Surrogate-model predictions for possibly hypothetical materials (not first-principles results):

[ML-r2SCAN+rVV10] Li2HgGe2TeSe5 (No. 4): shear elastic modulus = 14 GPa
[ML-r2SCAN meta-GGA] RaSn4O9 (Pmc21): shear elastic modulus = 56 GPa
[ML-r2SCAN+rVV10] BaMg14Ag7GeAs7Se10 (P-1): shear elastic modulus = 24 GPa
[ML-r2SCAN meta-GGA] Ta28Nb21CoIr5Rh7 (No. 1): shear elastic modulus = 94 GPa